Rough figures, taken from calculations and perturbed at random

C in Fd-3m, Ge on the C sublattice next to Si occupying one C site by approximate HSE06 => position of the +1/0 level above the VBM -0.09 eV
wurtzite GaN in P63mc, substitutional Ca on the Ga site and a single Ga vacancy on neighbouring sites by approximate HSE06 (remark: Ca_Ga–v_Ga can rearrange into a lower defect) => pair binding energy at total charge -3 -0.11 eV
monoclinic HfO2 in P21/c, nearest-neighbor pair of substitutional scandium on the hafnium sublattice and lutetium on the hafnium site by approximate HSE06 => transition level above valence band (0/-2) 0.85 eV
zinc-blende GaAs, C_As-H_i complex by approximate HSE06 => binding energy associated with C_As(-1) + H_i(+1) → C_As–H_i(0) 1.58 eV
fcc Au, Au-site Ti with an adjacent Au vacancy by approximate r2SCAN => migration barrier (in all three dimensions) 1.01 eV
c-Si, antimony atom occupying a silicon site paired with a vacant silicon site by approximate HSE06 (remark: the host may rearrange around v_Si(-2)) => pair binding energy at total charge -2 1.53 eV
Hf0.5Zr0.5O2 in hafnia's polar orthorhombic form, with Hf and Zr in alternate (001) planes, H_i interstitial next to an oxygen interstitial by approximate HSE06 => thermodynamic charge transition level (+2/+1) from the valence band 1.26 eV
4H-SiC, B_C-Be_Si pair by approximate HSE06 (remark: B_C–Be_Si(+3) can rearrange into a lower defect; B_C–Be_Si(+2) can rearrange into a lower defect; B_C–Be_Si(+2) has rearranged away from the named sites; B_C–Be_Si can rearrange into a lower defect) => thermodynamic +3/+2 level above the valence band 0.13 eV
α-Al2O3, Ga on Al's site next to interstitial H by approximate HSE06 (remark: Ga_Al–H_i(-3) has rearranged away from the named sites; some electrons of Ga_Al–H_i(-3) may be the host's own; some electrons of Ga_Al(-2) may be the host's own) => binding energy (attraction positive) for Ga_Al(-2) + H_i(-1) → Ga_Al–H_i(-3) -0.63 eV
wurtzite ZnO in P63mc, Ag on Zn's site next to F on O's site by approximate HSE06 => pair binding energy for a Fermi level at the conduction band's bottom 0.62 eV
Y2O3 in Ia-3, F hopping via vacancies, bixbyite, on O's site, paired with a vacancy of O, charge +3 by approximate r2SCAN (remark: The guest and the vacancy have formal charges of one sign, so they may repel, and be kept together only by the definition) => activation energy for migration (in all three dimensions) 1.04 eV
La2O3 in P-3m1, W migration by the interstitial mechanism, hexagonal, charge +2 by approximate HSE06 => kinetic barrier to long-range diffusion (within the (0 0 1) plane) 2.2 eV